BiTe8IrPb4 in P-1 / ML-r²SCAN+rVV10 / Young's modulus E 41.1 GPa
Pb2CrTi5AcO15 in P21, no. 4 / ML-r2SCAN / Young's modulus E 171 GPa
Ba4NaB10O18AtF2 in P21/c, no. 14 / ML-r2SCAN / Young's modulus E 86 GPa
BaYO4B in Pm, no. 6 / ML-r²SCAN+rVV10 / Young's modulus E 94 GPa
TiSc4P5 in I4/m, no. 87 / ML-r2SCAN / Young's modulus E 187 GPa
SrMgFe2Ge2Sb6O24 in R3, no. 146 / ML-r²SCAN+U / Young's modulus E 187 GPa
ThBSn4 in Amm2, no. 38 / ML-r2SCAN / Young's modulus E 101 GPa
ZnGe4O8 in P-1, no. 2 / ML-r²SCAN+U / Young's modulus E 98 GPa
Ga4YSi in P-6m2, no. 187 / ML-r2SCAN / Young's modulus E 71 GPa
Ba9Sr3As4Br12 in Fmmm / ML-r²SCAN+rVV10 / Young's modulus E 31.3 GPa
Zn5W17 in P2/m, no. 10 / ML-r2SCAN / Young's modulus E 300 GPa
ZnCuScY in F-43m, no. 216 / ML-r2SCAN / Young's modulus E 93 GPa
CaY2Se3 in P-3m1 / ML-r²SCAN+rVV10 / Young's modulus E 101 GPa
HgI2 in Fm-3m, no. 225 / ML-r2SCAN / Young's modulus E 14.3 GPa
Mo2VSc in Fm-3m, no. 225 / ML-PBEsol / Young's modulus E 107 GPa
Ru19Zr5Ge12 in P-62m, no. 189 / ML-r2SCAN / Young's modulus E 251 GPa
Cu2CdGeSeS3 in Pmn21 / ML-r²SCAN+rVV10 / Young's modulus E 73 GPa
Zn3Hf5 in P4/mmm, no. 123 / ML-r²SCAN+rVV10 / Young's modulus E 155 GPa
Sc4AsSb3 in I4/mmm / ML-r²SCAN+rVV10 / Young's modulus E 114 GPa
V2Ti3Ca3GeO15 in Imma, no. 74 / ML-r²SCAN+U / Young's modulus E 239 GPa
Ga5AuNb10 in I422, no. 97 / ML-r2SCAN / Young's modulus E 242 GPa
Pb3CaS4 in Cmmm, no. 65 / ML-r²SCAN+rVV10 / Young's modulus E 85 GPa
BGa4N5 in P3m1, no. 156 / ML-r2SCAN / Young's modulus E 318 GPa
Pt4Y3 in R-3, no. 148 / ML-r2SCAN / Young's modulus E 89 GPa